Machine-learning estimates, not calculations

formula	space group	case	method	remark	result
gallium nitride (GaN)	-	K–Be defect pair (K(i)–Be(i))	ML-estimated HSE	shallow levels aren't counted	(+3/+1) level relative to the valence band maximum 2.89 eV
HfO2	Pca21	Sn on Hf's site next to Sn on Hf's site	ML-predicted HSE	shallow levels aren't counted	(-2/-4) level relative to the valence band maximum 4.88 eV
rhombohedral perovskite LAO	-	C–Hf defect pair (C(i)–Hf(Al))	ML-HSE	shallow levels aren't counted	(+1/0) level relative to the valence band maximum 3.55 eV
quartz (silica)	P3221	H–vacancy defect pair (H(i)–v(Si))	surrogate HSE	shallow levels aren't counted	acceptor ionization energy (0/-1) 3.12 eV
cadmium telluride (CdTe)	-	Mn–Be defect pair (Mn(i)–Be(Cd))	ML-predicted HSE	shallow levels aren't counted	(+2/+1) level relative to the valence band maximum 0.38 eV
3C-silicon carbide	F-43m	Zn–Be defect pair (Zn(C)–Be(Si))	surrogate HSE	shallow levels aren't counted	(+1/0) level relative to the valence band maximum 0.49 eV
gallium arsenide (GaAs)	-	Ni–vacancy defect pair (Ni(i)–v(Ga))	ML-estimated HSE	shallow levels aren't counted	(-1/-2) level relative to the valence band maximum 0.9 eV
cubic scandia	-	vacancy–Nb defect pair (v(O)–Nb(Sc))	estimated HSE	shallow levels aren't counted	(+1/0) level relative to the valence band maximum 4.23 eV
α-aluminum oxide	-	vacancy–B defect pair (v(O)–B(Al))	ML-estimated HSE	shallow levels aren't counted	(+3/+2) level relative to the valence band maximum 0.2 eV
aluminum nitride (AlN)	-	Te–As defect pair (Te(N)–As(N))	ML-estimated HSE	shallow levels aren't counted	(+2/+1) level relative to the valence band maximum 1.23 eV
rutile SnO2	P42/mnm	S on O's site next to Ta on Sn's site	surrogate HSE	shallow levels aren't counted	(+5/+3) level relative to the valence band maximum 0.64 eV
HfZrO4	Pc	N on O's site next to Y on Zr's site, an ordered alloy	estimated HSE	shallow levels aren't counted	(0/-2) level relative to the valence band maximum 2.17 eV
monoclinic zirconium dioxide	P21/c	Li–Ge defect pair (Li(Zr)–Ge(Zr))	ML-HSE	shallow levels aren't counted	(-1/-3) level relative to the valence band maximum 1.87 eV
anatase (titanium dioxide)	-	vacancy–C defect pair (v(O)–C(O))	ML-HSE	shallow levels aren't counted	(+3/0) level relative to the valence band maximum 3.09 eV
β-gallium(III) oxide	-	Fe–La defect pair (Fe(i)–La(Ga))	estimated HSE	shallow levels aren't counted	(+2/+1) level relative to the valence band maximum 2.12 eV
IGZO (InGaZnO4)	P2/m	P–Nb defect pair (P(Zn)–Nb(Zn)), an ordered alloy	surrogate HSE	shallow levels aren't counted	(+6/+4) level relative to the valence band maximum 1.63 eV